Estimated by a model fitted to DFT

With surrogate r²SCAN+rVV10, we obtain for RbErS$_2$ (10$\bar{1}$4) (R$\bar{3}$m) with a V (100) (Im$\bar{3}$m) overlayer (remark: this method failed a lab check: work of separation) a work of separation of 1.3 J/m2.

Calculations on NiB (111) (Cmcm) with an YB$_2$ (10$\bar{1}$1) (P6/mmm) overlayer with surrogate r²SCAN+rVV10 yield a work of separation of 3.09 J/m2.

Calculations on I41/amd Mo2N(101) on Pm-3n Nb3Pt(110) with surrogate r²SCAN+rVV10 yield a work of separation of 5.22 J/m2.

Calculations on YbHg (100) (Pm$\bar{3}$m) with a HgIn (10$\bar{1}$4) (R$\bar{3}$m) overlayer with surrogate r²SCAN+rVV10 yield a work of separation of 2.19 J/m2.

With surrogate r²SCAN+rVV10, we obtain for SmSF (001) (P4/nmm) with a SrTiO$_3$ (100) (Pm$\bar{3}$m) overlayer a work of separation of 1.02 J/m2.

With surrogate r²SCAN+rVV10, we obtain for SrTl (110) (Pm$\bar{3}$m) with a NbB$_2$ (11$\bar{2}$0) (P6/mmm) overlayer a work of separation of 2.07 J/m2.

With surrogate r²SCAN+rVV10, we obtain for YSi (111) (Cmcm) with a Ni$_2$Si (101) (Pnma) overlayer a work of separation of 2.88 J/m2.

Calculations on GaSb (100) (F$\bar{4}$3m) with a ThCl$_4$ (001) (I4$_1$/amd) overlayer with surrogate r²SCAN+rVV10 yield a work of separation of 0.32 J/m2.

Calculations on HoTl (111) (Pm$\bar{3}$m) with a NbPd$_3$ (001) (I4/mmm) overlayer with surrogate r²SCAN+rVV10 yield a work of separation of 3.21 J/m2.

Calculations on Pnnm CrB4(100) on Fm-3m NaCl(100) with surrogate r²SCAN+rVV10 (remark: this method failed a lab check: work of separation) yield a work of separation of 1.38 J/m2.

Calculations on Cu(001) on LiGaO2(100) (β-NaFeO2 structure) with surrogate r²SCAN+rVV10 (remark: this method failed a lab check: a work of adhesion's change between two substrates) yield a work of separation of 1.76 J/m2.

Calculations on Cd (10$\bar{1}$1) (P6$_3$/mmc) with an YRh$_2$ (100) (Fd$\bar{3}$m) overlayer with surrogate r²SCAN+rVV10 yield a work of separation of 2.79 J/m2.